compound, theory, VBO (film − the substrate) [eV]
Cmcm YBO3(100) on F-43m InP(110), ML-r²SCAN+rVV10 with HSE06 band edges, -2.85